Learned estimates of DFT results for possibly hypothetical materials (not simulated directly)

| Compound | Symmetry | Method | Reflectance at a wavelength of 650 nm [%] |
|---|---|---|---|
| orthorhombic Ag₂S₆Sb₃Te | No. 38 | ML-DFT (r2SCAN) | 42.7 |
| orthorhombic GaIn₂Y₅ | No. 55 | ML-DFT (r2SCAN) | 55.4 |